1. Ag2ZnGeS4 (I-4, #82), substitutional B on the Zn site, defect formation energy minimized over growth conditions: ML-r2SCAN with HSE06 band edges (remark: further charges may be stable) defect formation energy ΔH$_{D}$,q (q = -1, E$_{F}$ = E$_{V}$) 3.44 eV